Surrogate-model predictions

At the surrogate r2SCAN+rVV10 level, Ca4Sb2O(001) deposited on RbLuS2(0001) shows a work of separation of 0.22 J/m².
According to surrogate r2SCAN+rVV10, Hf3Al3C5(0001) deposited on ThRh3(100) has a work of separation of 4.79 J/m².